Machine-learning estimates, not calculations

HfO2 in Pca21, Ag on Hf's site next to As on O's site | surrogate HSE06 (remark: shallow levels aren't counted) | transition level above valence band (-2/-3): 3.24 eV
rutile TiO2 in P42/mnm, Fe on Ti's site next to a vacancy of Ti | ML-estimated HSE06 (remark: shallow levels aren't counted) | transition level above valence band (0/-1): 0.99 eV
AlN, Nb(Al)–Si(Al) complex | ML-estimated HSE06 (remark: shallow levels aren't counted) | transition level above valence band (-1/-2): 5.52 eV
4H-SiC, Ge(Si)–Co(i) complex | surrogate HSE06 (remark: shallow levels aren't counted) | transition level above valence band (+1/0): 2.47 eV
theta-Al2O3, Cd(Al)–Vac(Al) complex | ML-HSE06 (remark: shallow levels aren't counted) | transition level above valence band (+1/0): 0.75 eV
monoclinic ZrO2 in P2_1/c, Ga(O)–F(i) complex | ML-predicted HSE06 (remark: shallow levels aren't counted) | transition level above valence band (+2/0): 2.92 eV
monoclinic HfZrO4 in Pc, Vac(Zr)–F(i) complex, alloy in an ordered configuration | ML-estimated HSE06 (remark: shallow levels aren't counted) | transition level above valence band (-1/-3): 1.94 eV
Si, O(Si)–Pt(Si) complex | estimated HSE06 (remark: shallow levels aren't counted) | transition level above valence band (0/-1): 0.87 eV
wurtzite BeO in P63mc, P on O's site next to Y on Be's site | ML-HSE06 (remark: shallow levels aren't counted) | transition level above valence band (+1/0): 3.02 eV
β-Ga2O3, Fe(Ga)–Sr(Ga) complex | estimated HSE06 (remark: shallow levels aren't counted) | transition level above valence band (0/-1): 1.33 eV
hexagonal BN, As(N)–Nb(B) complex | estimated HSE06 (remark: shallow levels aren't counted) | transition level above valence band (+1/0): 2.79 eV
wurtzite GaN in P63mc, Nb on Ga's site next to interstitial H | ML-HSE06 (remark: shallow levels aren't counted) | transition level above valence band (+1/0): 2.57 eV